Predictions of a model fitted to DFT for possibly hypothetical materials.

Formula & Space group & Functional & Remark & Estimated band gap [eV] \\
\hline
MgNbO3 & R-3 & ML-hybrid DFT (HSE06) & - & 1.56 \\
Zr5V3Cd2Si4B4 & Pmmn, orthorhombic & ML-hybrid DFT (HSE06) & - & 0.00 \\
Hg4CdTeSe4 & I-4m2 & ML-hybrid DFT (HSE06) & - & 0.00 \\
LaYSiS5 & C2/c, monoclinic & ML-hybrid DFT (HSE06) & - & 3.03 \\
SnCl4·3H2O & P21/c & ML-G0W0 with spin-orbit coupling & - & 6.34 \\
K6Sr6Y3Bi5As12Se39 & Ima2, orthorhombic & ML-hybrid DFT (HSE06) & - & 1.62 \\
HgV2TeO8 & P21/c, monoclinic & ML-hybrid DFT (HSE06) & - & 3.39 \\
TcSeO6F & P21/c, monoclinic & ML-hybrid DFT (HSE06) & - & 4.35 \\
Sc6Au2ON & Fm-3m, cubic & ML-hybrid DFT (HSE06) & - & 0.00 \\
Ca3ScB2As3F6 & I4/mmm, tetragonal & ML-hybrid DFT (HSE06) & - & 1.08 \\
Mn3Fe9As4H12O32 & P-1, triclinic & ML-hybrid DFT (HSE06) & - & 2.60 \\
CsSc3Ti2Mn2O16 & C2/c & ML-hybrid DFT (HSE06) & - & 2.24 \\
NdP3O9 & C2221, orthorhombic & ML-hybrid DFT (HSE06) & 4f levels left out & 7.50 \\
Sn3O(BO3)F & P-1 & ML-hybrid DFT (HSE06) & - & 2.89 \\
Fr2NaInH6 & P-3m1, trigonal & ML-hybrid DFT (HSE06) & - & 3.07 \\
Sr14Sn3As12 & R3 & ML-hybrid DFT (HSE06) & - & 1.55 \\